Estimated by a model fitted to DFT

Within ML-predicted HSE06, a complex of an extra O atom between lattice sites and substitutional Mg on the Hf site at nearest-neighbour separation in monoclinic HfO2 is found to have a complex binding energy with E_F at the host's own trapped hole's level of -0.01 eV.